Surrogate-model predictions

We ran estimated hybrid DFT (HSE06) on a complex of tungsten substituting for indium and the vanadium interstitial in bixbyite In2O3 and found that its pair binding energy ((W_In–vanadium_i)⁺⁶ formed from W_In⁺³ + vanadium_i⁺³, isolated defects minus complex) is -2.64 eV.
We ran estimated HSE06 on a Li atom occupying an Al site next to P substituting for O in θ-Al2O3 and found that its fixed-charge binding energy for Li_Al(-1) + P_O(+1) → Li_Al–P_O(0) is 2.92 eV.
When a P_O substitution next to a Sb atom occupying a Zr site in Hf0.5Zr0.5O2 in hafnia's polar orthorhombic form, with Hf and Zr in alternate (001) planes is calculated with ML-estimated HSE06, the stabilization energy of the pair in P_O(-1) + Sb_Zr(+1) → P_O–Sb_Zr(0) is 1.1 eV.
We ran surrogate HSE06 on an extra, interstitial O atom next to an O atom at an interstitial site in diamond-cubic Ge [Fd-3m] and found that its binding energy (positive if they attract) (between neutral defects) is 0.6 eV.
When the Ca-on-Ga substitution with Sc on the Ga sublattice as its nearest neighbour in wurtzite GaN is calculated with ML-estimated HSE06, the binding energy with the Fermi level at the valence band's top is 0.07 eV.
We ran surrogate HSE06 on substitutional Ti on the Ga site directly beside Ta substituting for Ga in InGaZnO4 [P2/m] (an ordered alloy) and found that its binding energy in the neutral charge state is -0.45 eV.
We ran ML-estimated HSE06 on the 1NN complex of an extra Fe atom between lattice sites with one Fe atom in an interstitial position in monoclinic ZrO2 [P21/c] and found that its complex binding energy, Fe_i(0) + Fe_i(+1) → Fe_i–Fe_i(+1) is 0.37 eV.
When Mg on Si's site next to Sn on Si's site in silicon is calculated with ML-HSE06, the fixed-charge binding energy for Mg_Si(+1) + Sn_Si(0) → Mg_Si–Sn_Si(+1) is 0.6 eV.
When a Li interstitial beside Al substituting for Si in α-quartz SiO2 is calculated with ML-HSE06, the binding energy (positive if they attract) (between neutral defects) is 7.39 eV.
When the Sb_Ti-V_O complex in tetragonal SrTiO3 is calculated with ML-estimated HSE06, the binding energy with the Fermi level at the host's own trapped hole's level is -0.08 eV.
When the first-neighbour pair formed by the Fe-on-Hf substitution and the W_Hf substitutional defect in monoclinic HfO2 is calculated with ML-HSE06, the binding energy (positive if they attract) (Fe_Hf(-2) + W_Hf(-1) → Fe_Hf–W_Hf(-3)) is -0.36 eV.
We ran ML-predicted HSE06 on Ni at an interstitial site as a nearest neighbour of N substituting for O in cuprite (Cu2O) and found that its equilibrium binding energy at the valence band's top is 0.94 eV.